# Approximate values from a learned model for possibly hypothetical materials (not simulated directly)

[ML-r²SCAN+rVV10] melt-quenched amorphous Al16.6Zn12.9Hf10.9O59.6 (remark: a learned potential made the glass): material density = 5.95 g cm⁻³
[ML-r²SCAN+rVV10] melt-quenched amorphous B17.7Si14.2Ba6.5O61.5 (remark: a learned potential made the glass): material density = 2.91 g cm⁻³
[ML-r²SCAN] a-CoFeCuSi (atomic ratio Co:Fe:Cu:Si = 41:21:20:18) (remark: a learned potential made the glass): material density = 7.81 g cm⁻³
[ML-r²SCAN] a-NiNbB (atomic ratio Ni:Nb:B = 69:10:21) (remark: a learned potential made the glass): material density = 8.45 g cm⁻³
[ML-r²SCAN+rVV10] amorphous Si61Ga28B11 oxynitride with 18% N (remark: a learned potential made the glass): material density = 2.95 g cm⁻³
[ML-r²SCAN+rVV10] melt-quenched amorphous AgSi (atomic ratio Ag:Si = 52:48) (remark: a learned potential made the glass): material density = 6.71 g cm⁻³
[ML-r²SCAN+rVV10] amorphous Hf33Ta31Ni25Bi11 oxide (remark: a learned potential made the glass): material density = 8.33 g cm⁻³
[ML-r²SCAN+rVV10] amorphous Si56Ni40Ca4 oxide (remark: a learned potential made the glass): material density = 3.08 g cm⁻³
[ML-r²SCAN+rVV10] melt-quenched amorphous GeTeSe (atomic ratio Ge:Te:Se = 56:10:34) (remark: a learned potential made the glass): material density = 5.00 g cm⁻³
[ML-r²SCAN+rVV10] melt-quenched amorphous Si22.2Ta10O64.4N3.4 (remark: a learned potential made the glass): material density = 4.01 g cm⁻³
[ML-r²SCAN+rVV10] melt-quenched amorphous SnTeSe (atomic ratio Sn:Te:Se = 39:22:39) (remark: a learned potential made the glass): material density = 5.55 g cm⁻³
[ML-r²SCAN+rVV10] melt-quenched amorphous Sn18.8Te13.1Al1.7O66.4 (remark: a learned potential made the glass): material density = 5.91 g cm⁻³
[ML-r²SCAN+rVV10] melt-quenched amorphous Nb17.2Zr14.7O59.2N8.8 (remark: a learned potential made the glass): material density = 5.17 g cm⁻³
[ML-r²SCAN+rVV10] melt-quenched amorphous SiAsTe (atomic ratio Si:As:Te = 29:15:56) (remark: a learned potential made the glass): material density = 4.50 g cm⁻³
[ML-r²SCAN] melt-quenched amorphous FeSiP (atomic ratio Fe:Si:P = 59:25:16) (remark: a learned potential made the glass): material density = 6.35 g cm⁻³
[ML-r²SCAN] a-AuFeB (atomic ratio Au:Fe:B = 75:9:16) (remark: a learned potential made the glass): material density = 13.99 g cm⁻³